# Estimates from a network trained on simulations for real and hypothetical materials (not simulated directly)

According to ML-r²SCAN+rVV10 on a learned potential's paths, Cd migration by the interstitial mechanism in CdSnSb2 (I-42d) (charge: 2, path: the easiest) has an activation barrier for hopping of 0.47 eV.
According to ML-HSE06 hybrid DFT, a Se vacancy in ZnMg4Se5 (I-4) (remark: further charges may be stable) has a (0/-1) charge transition level above the VBM of 3.41 eV.
At the ML-r²SCAN+rVV10 level, glassy Ge22Ga6Se63Te9 (remark: a learned potential made the glass) shows a formation energy per atom of -0.20 eV/atom.
At the ML-r²SCAN+rVV10 level, a (10-11)-oriented Y2CaSb2 surface (R-3m) shows a WF of 3.00 eV.